Estimates, from a fitted model

ML-estimated band gap [eV]
calcium silver sulfide (CaAg2S2): 2.17
P2 Pd1 S8 Se1 Tl6: 1.70
tetragonal strontium barium copper oxide (Sr0.9Ba0.1Cu2O2) [I41/amd]: 3.26
NaCd4P0.75N2.25: 0.74
Sn0.3Pt0.7F4 [I4/mmm]: 2.73
InHg4As2.06Br3.94: 1.85
copper bismuth selenide (Cu3BiSe3): 0.84
hexagonal Br3 Eu3 Mo1 O6 [P63/m]: 2.34
Cl1 Cr1 O2 Pb1: 1.94
Ta2Mn3Ga2NiO12: 2.92
cubic K2NaMoCl0.18F5.82 [Fm-3m]: 4.36
rubidium mercury bromide (Rb2HgBr4): 3.34
indium gallium mercury selenide (In0.3Ga1.7HgSe4): 1.88
gallium indium selenide (Ga0.1In1.9Se3): 1.80
Dy1 Gd2 Rb3 S8 Zn2: 3.42
V0.95Ti0.05P2O7: 2.45
Na2P2Pd0.95Mn0.05O7: 2.36
YCrTe3: 0.12
CaMn5Se6: 2.32
SrZnSnSe4 [Fdd2]: 2.13
Cu2Co0.4Ni0.6GeS4: 1.41
Br6 Pt4 Se1: 1.61
monoclinic Ca1 Se4 Si1 Sr1 [P21/m]: 3.06
CsRu(SO4)2: 2.15